Estimated by a model fitted to DFT

Formula  System  Functional  Remark  E(0/-1) − E_VBM [eV]
4H-SiC  Sn on the Si sublattice adjacent to a single In atom replacing Si  ML-HSE06  shallow levels aren't counted  0.42